Values estimated by a neural network for real and hypothetical materials (not calculations)

BaZr$_{3}$Tl$_{2}$Br$_{11}$ (space group P$\bar{3}$m1) by ML-r²SCAN+U+rVV10 => bulk modulus 20 GPa
Ru$_{3}$Se$_{8}$ (space group R$\bar{3}$) by ML-DFT (r2SCAN) => bulk modulus 97 GPa
Y$_{9}$AgSnIr$_{6}$ (space group Cmcm) by ML-DFT (r2SCAN) => bulk modulus 102 GPa
C10H8Se2O7P2Sn3 (space group P-1) by ML-r²SCAN+rVV10 => bulk modulus 16 GPa